Estimated by a model fitted to DFT

| crystal | space group | case | theory | result |
|---|---|---|---|---|
| monoclinic HfZrO₄ | Pc | Zr vacancy next to a N atom occupying an O lattice site, ordered alloy | ML-estimated hybrid DFT (HSE06) | pair binding energy (positive means attraction) for (N(O)-V(Zr))⁻¹ formed from N(O)⁺¹ + V(Zr)⁻² 3.78 eV |
| 4H-SiC | P63mc | B on C's site next to interstitial Li | ML-hybrid DFT (HSE06) | pair binding energy (positive means attraction) for neutral pair from neutral constituents 3.57 eV |